Surrogate-model predictions

Compound, Method, Remark, Work of separation W_sep [J m-2]
Cmcm hafnium disilicide (010) covered by P4/mmm PdHg(101), ML-estimated r2SCAN+rVV10, -, 2.73
R-3m LaCuO2(11-20) covered by Cmcm scandium monosilicide (111), ML-estimated r2SCAN+rVV10, this method failed a lab check: work of separation, 1.06